A machine-learned model estimated all of the following values to approximate the stated functional; they are not calculations or measurements. Some random noise has been added.

The short answer is that the ML-predicted HSE06 binding energy (positive if they attract) (between neutral defects) for the Ca-H pair (Ca_{In}–H_{O}) in bixbyite In2O3 (Ia-3) is about 1.3 eV.
Estimated best-site segregation energy (interface minus semiconductor interior) for the ZrSi2/SiGe(110) interface with Bi at a site normally held by Si (remark: an idealized interface) (ML-predicted r2SCAN): -2.0 eV.
Our ML-predicted HSE06 estimate of the association energy (neutral pair from neutral constituents, energy released on pairing) for an Al-for-Cd substitution complexed with an O-for-Te substitution in cubic CdTe is 0.9 eV.
Density functional theory with ML-predicted r2SCAN puts the segregation energy for the Zn-on-Si substitution placed at the WGe2 (MoSi2 type)-on-Si(001) interface (remark: an idealized interface) at -1.3 eV.
